Machine-learning estimates for materials that may not exist (not first-principles results):

formula, symmetry, system, method, remark, result
monoclinic BaAlB4O8(OH)·H2O, "C2/c, no. 15", Cl at the O position, ML-DD-RSH-CAM, further charges may be stable, (+/0) charge transition level above the VBM 6.88 eV
Re on AlAs(110), -, -, ML-r2SCAN, -, interfacial energy 1.62 J/m2
YCr2, Fd-3m, -, ML-r2SCAN, -, Drude plasma energy ħΩ_p 2.33 eV
glassy Si0.97Sc0.03O1.99, -, -, ML-r2SCAN, a learned potential made the glass, energy of formation per atom -2.93 eV/atom